Machine-learning estimates, not calculations

## 4H-SiC (P63mc), pair made of vanadium on the silicon site and vanadium on the silicon site
ML-HSE06 hybrid DFT results
binding energy (positive if they attract) (vanadium_Si(-1) + vanadium_Si(0) → vanadium_Si–vanadium_Si(-1)): 0.41 eV

## GaN, pair made of a vanadium interstitial and aluminum on the gallium site
ML-HSE06 hybrid DFT results
binding energy (positive if they attract) (Al_Ga(0) + vanadium_i(+2) → Al_Ga–vanadium_i(+2)): 0.02 eV

## ferroelectric orthorhombic HfO2, pair made of a chromium interstitial and beryllium on the hafnium site (Cr_i–Be_Hf)
ML-estimated HSE06 hybrid DFT results
binding energy (positive if they attract) (Be_Hf(-2) + Cr_i(+1) → Be_Hf–Cr_i(-1)): 1.68 eV

## HfZrO4 (Pc), pair made of lanthanum on the hafnium site and germanium on the hafnium site (LaHf–GeHf), modeled as an ordered alloy
ML-predicted HSE06 hybrid DFT results
binding energy (positive if they attract) (Ge_Hf(-2) + La_Hf(-1) → Ge_Hf–La_Hf(-3)): -0.07 eV

## Si, pair made of a manganese interstitial and a fluorine interstitial (Mn_i–F_i)
ML-estimated HSE06 hybrid DFT results
binding energy (positive if they attract) (Fermi level at mid-gap): 0.87 eV